Estimates for ideal, clean interfaces

Calculations on bcc Li(111) with a cubic BaNbO3(100) overlayer with ML-predicted r2SCAN+rVV10 yield an ideal work of separation of 1.5 J m⁻².

With ML-predicted r2SCAN+rVV10, we obtain for orthorhombic SrZnO2(001) with an orthorhombic LiC(101) overlayer an ideal work of separation of 1.2 J m⁻².